V5W4Mn (P4/mmm) | ML-DFT (r2SCAN) | v_l 5.05 km/s
Y3ScTe4 (Cmmm) | ML-DFT (r2SCAN) | v_l 4.10 km/s
MnNiTeO6 (P312) | ML-r²SCAN+U | v_l 6.96 km/s
Sr4CoCu3Te4S3 (Cm) | ML-DFT (r2SCAN) | v_l 3.87 km/s
Ac2Ge3 (I-42d) | ML-DFT (r2SCAN) | v_l 3.57 km/s
SrLa21Ru14RhAu7 (Cmmm) | ML-DFT (r2SCAN) | v_l 3.37 km/s
NaMnOF2 (Cmcm) | ML-r²SCAN+U | v_l 5.89 km/s
YCo3Pt2 (P6/mmm) | ML-DFT (r2SCAN) | v_l 4.57 km/s
SiV2O6 (Cm) | ML-r²SCAN+U | v_l 7.77 km/s
CuSF6 (P-1) | ML-DFT (r2SCAN) | v_l 3.59 km/s
SrPd2Pt (R-3m) | ML-DFT (r2SCAN) | v_l 4.10 km/s
Cr2GaAl3 (P-4m2) | ML-DFT (r2SCAN) | v_l 6.38 km/s
La8ZnCu3Si16Pd4 (Amm2) | ML-DFT (r2SCAN) | v_l 5.50 km/s
Ta2CrCo20B6 (Fm-3m) | ML-DFT (r2SCAN) | v_l 6.38 km/s
ScCrF5 (P4/nmm) | ML-r²SCAN+U | v_l 6.57 km/s
RbSr3Ta28O36 (P4/mmm) | ML-DFT (r2SCAN) | v_l 5.81 km/s
YPd4Sn3 (Pm) | ML-DFT (r2SCAN) | v_l 4.04 km/s
NpTcO4 (Pnma) | ML-r²SCAN+U+rVV10 | v_l 5.66 km/s
LaPd4Ag (F-43m) | ML-DFT (r2SCAN) | v_l 4.22 km/s
Nb3Te4B2 (C2/m) | ML-r²SCAN+rVV10 | v_l 3.61 km/s
Tl3MgCdTa3O14 (R-3m) | ML-DFT (r2SCAN) | v_l 5.51 km/s
Ti2Pd2Zn2InAl (P-4m2) | ML-DFT (r2SCAN) | v_l 5.00 km/s
La4AsSe3 (I4/mmm) | ML-r²SCAN+rVV10 | v_l 4.48 km/s
Ba2Ca2Cu3P (Pmm2) | ML-DFT (r2SCAN) | v_l 3.52 km/s
Zr5Sc4Zn2In6 (P4/m) | ML-DFT (r2SCAN) | v_l 4.82 km/s
GaCr2Se4 (Fd-3m) | ML-DFT (r2SCAN) | v_l 4.51 km/s
Ag2CdSnO2S2 (C2) | ML-r²SCAN+rVV10 | v_l 3.79 km/s
TiW2C3 (P6_3/mcm) | ML-DFT (r2SCAN) | v_l 7.46 km/s
Si3As2O9 (P-62c) | ML-DFT (r2SCAN) | v_l 4.82 km/s
V3Nb (Pmmn) | ML-DFT (r2SCAN) | v_l 5.55 km/s
SnAuGe2Ga2 (P-3m1) | ML-DFT (r2SCAN) | v_l 3.72 km/s
Ti3VSb2(AsO4)6 (R3) | ML-r²SCAN+U | v_l 4.53 km/s